Machine-learning estimates, not calculations

IrSi (101) on top of Nb2AlC (0001)
functional: ML-predicted r2SCAN+rVV10
work of separation: 4.89 J m-2

ScB2 (10-11) on top of RuSb2 (010)
functional: ML-predicted r2SCAN+rVV10
remark: this method failed a lab check: work of separation
work of separation: 2.01 J m-2

Pt3Te4 (0001) on top of SiC (111)B [F-43m]
functional: ML-predicted r2SCAN+rVV10
remark: this method failed a lab check: work of separation
work of separation: 0.83 J m-2

Pm-3m Ba3SnO(111) on P-3m1 SrMg2N2(0001)
functional: ML-predicted r2SCAN+rVV10
remark: this method failed a lab check: work of separation
work of separation: 0.91 J m-2

ZrRu (110) on top of CaSe (100)
functional: ML-predicted r2SCAN+rVV10
remark: this method failed a lab check: work of separation
work of separation: 1.26 J m-2

Be (10-10) on top of RuGa2 (010)
functional: ML-predicted r2SCAN+rVV10
remark: this method failed a lab check: work of separation
work of separation: 3.05 J m-2

Pbcn FeAl3Si2(001) on R32 Ni3Se2(01-12)
functional: ML-predicted r2SCAN+rVV10
work of separation: 2.18 J m-2

PdCu3 (110) on top of CuAl (11-2)
functional: ML-predicted r2SCAN+rVV10
work of separation: 3.52 J m-2